compound & functional & dipole-induced potential shift at the interface [eV] \\
\hline
Pbcn CaB2O4(101) on Fm-3m MgS(100) & ML-r2SCAN+rVV10 & -0.28 \\